Estimated by a model fitted to DFT

* zinc-blende GaAs [F-43m], N in place of one As atom paired with an Y_Ga substitution: surrogate HSE06 E_B (neutral) 0.69 eV
* wurtzite AlN, 1NN complex of Zn substituting for Al with a single Mo atom replacing Al: ML-HSE06 energy lowering upon pairing, Mo_Al(0) + Zn_Al(-1) → Mo_Al–Zn_Al(-1) 0.14 eV
* 4H-SiC [P63mc], B_Si-F_i pair: surrogate HSE06 energy lowering upon pairing, B_Si(-1) + F_i(-1) → B_Si–F_i(-2) -0.52 eV
* β-Ga2O3, rhenium at a gallium site next to a nickel interstitial: estimated HSE06 fixed-charge binding energy for Re_Ga(+1) + Ni_i(0) → Re_Ga–Ni_i(+1) 0.27 eV
* rock-salt MgO, nearest-neighbor pair of germanium in place of one magnesium atom and a germanium atom occupying a magnesium site: estimated HSE06 binding energy of the pair in charge state +4 -1.49 eV
* zircon-type HfSiO4, nearest-neighbour pair of the Hf monovacancy and a single Y atom replacing Si: ML-estimated HSE06 fixed-charge binding energy for Y_Si(0) + v_Hf(0) → Y_Si–v_Hf(0) 2.61 eV
* theta-Al2O3 [C2/m], Ga on Al's site next to interstitial Li: estimated HSE06 pair binding energy (Ga_Al(0) + Li_i(-1) → Ga_Al–Li_i(-1)) 0.88 eV
* bulk hexagonal BN, substitutional As on the B sublattice next to Be at a B site: estimated HSE06 neutral-state association energy 3.11 eV
* zinc-blende GaSb, complex of an empty Ga lattice site and the S_Sb substitutional defect at nearest-neighbour separation: surrogate HSE06 binding energy, neutral complex from neutral partners 1.6 eV
* zinc-blende SiGe, Ga at a site normally held by Si directly beside a single S atom replacing Ge, an ordered alloy: estimated HSE06 binding energy at E_F = mid-gap 1.19 eV
* germanium, interstitial Cr next to interstitial F: ML-estimated HSE06 equilibrium binding energy at mid-gap 0.69 eV
* zircon (ZrSiO4), complex of aluminum replacing a silicon atom and yttrium replacing a zirconium atom: surrogate HSE06 binding energy at E_F = the valence band's top 0.34 eV
* alpha-quartz SiO2 [P3221], Be at an interstitial site with Ga occupying one Si site as its nearest neighbour: ML-estimated HSE06 binding energy at E_F = the valence band's top 1.48 eV
* bulk 2H-WS2, C on S's site next to Mo on W's site: estimated HSE06 binding energy of the pair in charge state 0 -0.06 eV
* Hf0.5Zr0.5O2 in hafnia's polar orthorhombic form, with Hf and Zr in alternate (001) planes, Zn-on-Hf substitution as a nearest neighbour of the Al-on-Hf substitution: ML-HSE06 binding energy for all-neutral constituents 1.21 eV
* 2H-WSe2, Fe_W-O_Se complex: estimated HSE06 stabilization energy of the pair in Fe_W(0) + O_Se(0) → Fe_W–O_Se(0) 0.11 eV
* polar orthorhombic HfO2, complex of the Ca_Hf substitutional defect and substitutional C on the Hf site at nearest-neighbour separation: surrogate HSE06 binding energy of the neutral pair 1.75 eV
* diamond cubic Si [Fd-3m], Pt_Si-Co_i pair: surrogate HSE06 E_B (neutral) 1.24 eV
* cubic ZnSe, Sb_Zn-Sr_Zn pair: surrogate HSE06 binding energy (positive if they attract) (between neutral defects) 0.1 eV
* B3 AlAs, Te_As-Cl_i complex: estimated HSE06 pair binding energy (Te_As(+1) + Cl_i(+1) → Te_As–Cl_i(+2)) -0.33 eV
* zinc-blende BAs, Mo-on-B substitution immediately neighbouring a single B vacancy: ML-predicted HSE06 equilibrium binding energy at the valence band's top 1.36 eV
* bulk 2H-MoS2, Sn_Mo substitutional defect adjacent to Ag at a site normally held by Mo: surrogate HSE06 defect-pair binding energy for Ag_Mo(-1) + Sn_Mo(-1) → Ag_Mo–Sn_Mo(-2) 0.25 eV
* crystalline InGaZnO4, with Ga and Zn ordered in rows, Sr_Ga substitutional defect next to N on the O sublattice: ML-predicted HSE06 binding energy when E_F lies at the valence band's top 1.58 eV
* In0.5Ga0.5As, with In and Ga in alternate (001) planes (the real alloy is mostly random), lithium on the indium site paired with a Ta_In substitution: surrogate HSE06 binding energy (positive if they attract) (Fermi level at the conduction band's bottom) 0.79 eV